Calculated results with some random noise added

approximate HSE06 run on baddeleyite-type HfO2, single F atom replacing O immediately neighbouring Y substituting for Hf finished: ε(+1/0) − E_V = -0.15 eV
approximate HSE06 run on corundum (Al2O3), O vacancy beside a Zn atom occupying an Al site finished: pair binding energy for a Fermi level at the conduction band's bottom = 1.12 eV
approximate HSE06 run on InGaZnO4 in P2/m, Al_Zn-N_O pair, an ordered alloy finished: binding energy (positive if they attract) (Al_Zn(+1) + N_O(0) → Al_Zn–N_O(+1)) = 0.22 eV
approximate HSE06 run on silicon, extra F atom between lattice sites next to As on the Si sublattice finished: binding energy (positive if they attract) (As_Si(+1) + F_i(+1) → As_Si–F_i(+2)) = -0.59 eV
approximate HSE06 run on alpha-quartz SiO2 in P3221, Hf_Si-Mg_Si pair (remark: the host may rearrange around Hf_Si–Mg_Si(0)) finished: position of the 0/-1 level above the VBM = 3.27 eV
approximate HSE06 run on wurtzite GaN, Be_Ga-Ca_Ga pair finished: thermodynamic charge transition level (-1/-2) from the valence band = 1.47 eV
approximate HSE06 run on SiC, Na_i [+1], 3C finished: migration barrier (in all three dimensions) = 1.98 eV
approximate HSE06 run on zinc-blende BAs, O_i, q = 0 finished: migration barrier (in all three dimensions) = 1.85 eV
approximate HSE06 run on wurtzite ZnO, F on O's site next to N on O's site finished: binding energy (positive if they attract) (F_O(+1) + N_O(0) → F_O–N_O(+1)) = -0.15 eV
approximate HSE06 run on Hf0.5Zr0.5O2 in hafnia's polar orthorhombic form, with Hf and Zr in alternate (001) planes, extra, interstitial O atom beside F in place of one O atom (remark: the host may rearrange around F_O–O_i(+2); the host may rearrange around F_O–O_i(+1)) finished: +2/+1 thermodynamic level below the CBM = 4.69 eV
approximate HSE06 run on monoclinic ZrO2 in P21/c, Cl_O-Ta_Zr pair finished: stabilization energy of the pair in Cl_O(+1) + Ta_Zr(0) → Cl_O–Ta_Zr(+1) = 0.25 eV